Estimates for ideal, clean interfaces

trititanium aluminide (10-10) deposited on molybdenum monocarbide (10-10)
functional: estimated r²SCAN+rVV10
work of separation: 5.37 J m⁻²

LaMg3 (110) deposited on zirconium digermanide (001)
functional: estimated r²SCAN+rVV10
work of separation: 2.3 J m⁻²

Ti3O (10-10) deposited on PdGa (100)
functional: estimated r²SCAN+rVV10
work of separation: 3.33 J m⁻²

P63/mmc Re(10-10) on F-43m AlP(100)
functional: estimated r²SCAN+rVV10
remark: this method failed a lab check: work of separation
work of separation: 3.41 J m⁻²

cadmium (10-10) deposited on cubic zirconia (111)
functional: estimated r²SCAN+rVV10
remark: this method failed a lab check: work of separation
work of separation: 0.54 J m⁻²

nickel bromide (0001) deposited on antimony telluride (0001)
functional: estimated r²SCAN+rVV10
work of separation: 0.23 J m⁻²

silver(III) oxide (010) deposited on CZTS (001)
functional: estimated r²SCAN+rVV10
work of separation: 2.1 J m⁻²

hafnium disilicide (010) deposited on thallium (10-10)
functional: estimated r²SCAN+rVV10
work of separation: 1.73 J m⁻²

HfMo2 (111) deposited on ruthenium ditelluride (100)
functional: estimated r²SCAN+rVV10
remark: this method failed a lab check: work of separation
work of separation: 2.88 J m⁻²

NdHg (110) deposited on bismuth oxybromide (001)
functional: estimated r²SCAN+rVV10
remark: this method failed a lab check: work of separation
work of separation: 0.75 J m⁻²

molybdenum mononitride (10-11) deposited on AlTi4N3 (0001)
functional: estimated r²SCAN+rVV10
work of separation: 4.99 J m⁻²

K-terminated cubic perovskite-type potassium magnesium fluoride (001)/calcium (111) interface
functional: estimated r²SCAN+rVV10
remark: this method failed a lab check: a work of adhesion's change between two substrates
work of separation: 0.25 J m⁻²

Ir(111) on MgO(110) (rock salt structure)
functional: estimated r²SCAN+rVV10
remark: this method failed a lab check: a work of adhesion's change between two substrates
work of separation: 2.16 J m⁻²

iron carbide (010) deposited on Ti6O (0001)
functional: estimated r²SCAN+rVV10
work of separation: 4.71 J m⁻²

protactinium nitride (111) deposited on strontium zinc oxide (001)
functional: estimated r²SCAN+rVV10
remark: this method failed a lab check: work of separation
work of separation: 3.96 J m⁻²

LaRu2 (110) deposited on Ti2GaN (0001)
functional: estimated r²SCAN+rVV10
work of separation: 4.58 J m⁻²

Sr2Sn (001) deposited on MgAs4 (101)
functional: estimated r²SCAN+rVV10
work of separation: 1.27 J m⁻²

scandium trialuminide (100) deposited on cubic lanthanum (100)
functional: estimated r²SCAN+rVV10
work of separation: 2.38 J m⁻²

tungsten carbide (10-10) deposited on KSmS2 (10-14)
functional: estimated r²SCAN+rVV10
remark: this method failed a lab check: work of separation
work of separation: 0.91 J m⁻²

Nb6C5 (11-1) deposited on CoPt (001)
functional: estimated r²SCAN+rVV10
work of separation: 3.97 J m⁻²

platinum silicide (100) deposited on β-W (111)
functional: estimated r²SCAN+rVV10
work of separation: 5.39 J m⁻²

potassium magnesium fluoride (100) deposited on Na3OCl (100)
functional: estimated r²SCAN+rVV10
work of separation: 1.04 J m⁻²

I4/mcm Ta2Ni(110) on Fd-3m LiGa(111)
functional: estimated r²SCAN+rVV10
work of separation: 2.95 J m⁻²

LaNi2 (100) deposited on VIr3 (110)
functional: estimated r²SCAN+rVV10
work of separation: 4.22 J m⁻²

β-NaFeO2-type magnesium silicon nitride (100)/ruthenium aluminide (110) interface
functional: estimated r²SCAN+rVV10
remark: this method failed its lab check
work of separation: 2.22 J m⁻²

zirconium monotelluride (10-10) deposited on InGaP2 (112) [zincblende (110)]
functional: estimated r²SCAN+rVV10
remark: this method failed a lab check: work of separation
work of separation: 0.45 J m⁻²

SiGe (110) deposited on potassium nickel trifluoride (100)
functional: estimated r²SCAN+rVV10
work of separation: 0.61 J m⁻²

YPo (100) deposited on gallium antimonide (100)
functional: estimated r²SCAN+rVV10
remark: this method failed a lab check: work of separation
work of separation: 1.09 J m⁻²

zirconium (0001) deposited on rhombohedral lanthanum aluminate (0001)
functional: estimated r²SCAN+rVV10
remark: this method failed a lab check: work of separation
work of separation: 2.08 J m⁻²

tetrapalladium sulfide (110) deposited on copper (111)
functional: estimated r²SCAN+rVV10
work of separation: 3.24 J m⁻²

lithium iodide (111) deposited on LiRhO2 (0001)
functional: estimated r²SCAN+rVV10
work of separation: 0.93 J m⁻²

P63/mmc NiAs(10-10) on Pm-3n Nb3Sn(100)
functional: estimated r²SCAN+rVV10
work of separation: 3.23 J m⁻²